Task: estimate the ML-r²SCAN on a learned potential's paths result for oxygen vacancy migration in monoclinic SrWO4 in P2/c (ion charge: -2, path: the easiest).
Answer: migration barrier 0.82 eV

Q: What does ML-r²SCAN+rVV10 give for the trigonal Li2ZrBr6 (11-21) surface in P-31m?
A: The E_surf is 0.20 J/m2.

Q: What does ML-DFT (r2SCAN) give for rhombohedral Ni2MnSi in R3?
A: The formation energy per atom is -0.43 eV/atom.

Task: estimate the ML-DFT (r2SCAN) result for monoclinic BeAlRhSe4 in P2_1.
Answer: rigidity modulus 40.2 GPa

Task: estimate the ML-DFT (r2SCAN) result for orthorhombic NaInO in Cmcm.
Answer: estimated bandgap energy 0.00 eV

Task: estimate the ML-DFT (r2SCAN) result for amorphous SiO2/HfO2 with an oxide layer of 75% V and 25% Ho (remark: a learned potential made the glass; this method failed a lab check; the HfO2 is largely crystalline).
Answer: gate threshold voltage shift -0.195 V

Q: What does ML-r²SCAN with HSE06 band edges give for a film of YAs on AlGaN2(10-10) (remark: this method failed a lab check)?
A: The n-SBH is 1.91 eV.

Q: What does ML-hybrid DFT (HSE06) give for a nitrogen-on-selenium substitution (N_Se) in cubic ordered Cd0.75Zn0.25Se in P-43m (remark: further charges may be stable)?
A: The (0/1-) level relative to the valence band maximum is 0.16 eV.